Machine-learning estimates, not calculations

When a NiSi₂(110)/CrB₄(100) junction is calculated with ML-r2SCAN+rVV10, the work of separation is 3.66 J/m².
We ran ML-r2SCAN+rVV10 on a ThN(111)/Cr₅B₃(112) junction and found that its work of separation is 4.29 J/m².
When a TaSi₂(0001)/RuGa₂(001) junction is calculated with ML-r2SCAN+rVV10 (remark: this method failed a lab check: work of separation), the work of separation is 4.44 J/m².
When a HoRh(111)/RbLuS₂(0001) junction is calculated with ML-r2SCAN+rVV10 (remark: this method failed a lab check: work of separation), the work of separation is 0.43 J/m².
When the interface between RuAl(110) and TaC(001) is calculated with ML-r2SCAN+rVV10 (remark: this method has passed no lab check, and failed one on pairs that react), the work of separation is 3.1 J/m².
We ran ML-r2SCAN+rVV10 on a LaGa₂(101̄2)/Sn(110) junction and found that its work of separation is 1.94 J/m².
When C2/m Ni3Sn4(100) on C2/c BiVO4(010) is calculated with ML-r2SCAN+rVV10 (remark: this method failed a lab check: work of separation), the work of separation is 1.28 J/m².
We ran ML-r2SCAN+rVV10 on P63/mmc MnAs(10-10) on P4/mmm CuAu(001) and found that its work of separation is 2.2 J/m².
When a CaNb₂O₆(100)/Ag₂ZnSnS₄(001) junction is calculated with ML-r2SCAN+rVV10, the work of separation is 1.28 J/m².
We ran ML-r2SCAN+rVV10 on a Cu(111)/hexagonal ZnS(0001)A [4H polytype] junction (remark: this method failed a lab check: work of separation) and found that its work of separation is 1.31 J/m².
When an IrO₂(110)/PtS₂(0001) junction is calculated with ML-r2SCAN+rVV10 (remark: this method failed a lab check: work of separation), the work of separation is 0.7 J/m².
We ran ML-r2SCAN+rVV10 on a PbF₂(111)/ZnTe(111)B junction and found that its work of separation is 0.47 J/m².
We ran ML-r2SCAN+rVV10 on Immm Nb3B4(001) on I4/mcm Ni2B(101) and found that its work of separation is 5.09 J/m².
When a FePt(100)/Cs₂P₃(001) junction is calculated with ML-r2SCAN+rVV10 (remark: this method failed a lab check: work of separation), the work of separation is 0.43 J/m².
When an YB₂(112̄0)/Sr(0001) junction is calculated with ML-r2SCAN+rVV10, the work of separation is 1.53 J/m².
We ran ML-r2SCAN+rVV10 on a SrZn₂P₂(0001)/c-BN(110) junction and found that its work of separation is 0.76 J/m².
We ran ML-r2SCAN+rVV10 on a Na(110)/Ru(0001) junction and found that its work of separation is 1.55 J/m².
When an InSe(0001) (P6̄m2)/cubic GeTe(110) junction is calculated with ML-r2SCAN+rVV10, the work of separation is 0.25 J/m².
When a Co₂MnSi(111)/ZrH₂(101) junction is calculated with ML-r2SCAN+rVV10, the work of separation is 3.14 J/m².
When a bcc W(110)/AuSn(0001) junction is calculated with ML-r2SCAN+rVV10, the work of separation is 3.36 J/m².
We ran ML-r2SCAN+rVV10 on an Os(0001)/Mg₃Sb₂(0001) junction (remark: this method failed a lab check: work of separation) and found that its work of separation is 1.8 J/m².
When a CuRhO₂(011̄2)/SiC₂N₄(100) junction is calculated with ML-r2SCAN+rVV10, the work of separation is 1.05 J/m².
We ran ML-r2SCAN+rVV10 on a Cd(0001)/Na₃Sb(0001) junction (remark: this method failed a lab check: work of separation) and found that its work of separation is 0.55 J/m².
When a Re(0001)/hexagonal NbN(101̄0) junction is calculated with ML-r2SCAN+rVV10, the work of separation is 3.4 J/m².